Estimates from a network trained on simulations for materials that may not exist (not first-principles results):

Compound	Space group	Theory	Remark	Highest Γ-point phonon frequency [1/cm]
Ti4O5N2	#108	ML-r²SCAN	without LO-TO splitting	849
Cs2K4Rb3Mg6Ag3Bi6	#69	ML-r²SCAN	without LO-TO splitting	293
C13H14N2O4	#4	ML-r²SCAN	without LO-TO splitting	3273
ordered Ba0.5Sr0.5Er2ZnO5	#141	ML-r²SCAN	without LO-TO splitting	665
MgCoFeO4	P4122	ML-r²SCAN	without LO-TO splitting	685
RbKS	#62	ML-r2SCAN+rVV10	without LO-TO splitting	196
Ag3NiF6	#2	ML-r2SCAN+U	without LO-TO splitting	457
KPHSe3	C2/m	ML-r2SCAN+rVV10	without LO-TO splitting	1247
Ca2InAlSe5	#36	ML-r2SCAN+rVV10	without LO-TO splitting	434
BaBiO(BO3)	#62	ML-r²SCAN	without LO-TO splitting	1338
AgSe2O6F2	#14	ML-r²SCAN	without LO-TO splitting	938
NaLiCl5	#62	ML-HSEsol	without LO-TO splitting	413
Co2CuGe3	P63/mmc	ML-r²SCAN	without LO-TO splitting	311
Rb3SbO4	#62	ML-r2SCAN+rVV10	without LO-TO splitting	745
CrV4Se8	P63/mmc	ML-r²SCAN	without LO-TO splitting	334
Rb2GeS3	#36	ML-r²SCAN	without LO-TO splitting	435